Estimates, from a fitted model

For each compound: ML-estimated enthalpy of formation from the elements [eV atom⁻¹]; ML-estimated bulk modulus B [gigapascals]; ML-estimated average atomic volume [Å³]
Al1 Te1: -0.52 27.9 29.4
Al1 Br2 Cl1 Se1 Tl2: -1.10 15.0 31.5
Er2 O7 Zr2: -3.84 171 12.96
Br4 Mn1 Sn1: -0.97 20.1 30.1
ErV6Ge6: -0.44 152 15.17
Cr2 Si1: -0.28 170 12.05
CeTe1.75S0.1: -1.59 59 30.5
Hf1 Ir1: -0.98 213 17.24
In3S3.7O0.3 (Fd-3m, No. 227): -0.75 66 22.3
Sr2Sc6Si5O21: -3.59 140 11.77
Cs1 S2: -0.86 12.2 34.1
Cl1 I1 Te1: -0.31 14.1 34.9
NaBrF4: -1.63 20.2 15.23
Bi2 O7 Sn2: -1.66 167 13.36
Sn1 Te1 Ti1: -0.57 76 22.2
Gd1 Ho1 O3: -3.86 148 14.24